A fitted model's guesses for possibly hypothetical materials:

a NiSi2(111) (Fm-3m)/Te2SO7(010) (Pmn21) junction was studied in ML-r²SCAN+rVV10 (remark: this method failed a lab check), where its work of separation equals 0.22 J/m².
C17H16N2Ge3 in P-1 was studied in ML-r²SCAN+rVV10, where its electron effective mass equals 5.3 electron masses.
a-SiMgOxNy (Si:Mg = 93:7, O:N = 78:22) was studied in an ML model of a learned potential, where its density equals 2.47 g/cm³.
C9H11FN6O2 in P-1 was studied in ML-r²SCAN+rVV10, where its hole mass equals 9.0 m_e.
Within ML-DFT (r2SCAN), AgHgF3 in P63/mmc is found to have a hole mass of 7.1 m_e.
a-Al2O3 covered by Re3Os, with 2 interfacial O atoms per nm² was studied in ML-DFT (r2SCAN) (remark: a learned potential made the glass), where its unrelaxed work of separation equals 1.82 J/m².
The neutral V_Pt defect in Pd2PtSb in F-43m (Pt-rich) was studied in ML-DFT (r2SCAN), where its formation energy equals 0.12 eV.
Within ML-r²SCAN+rVV10, a CuAlTe2(110) (I-42d)/Y3TaO7(100) (C2221) junction (remark: this method failed a lab check) is found to have a work of separation of 1.06 J/m².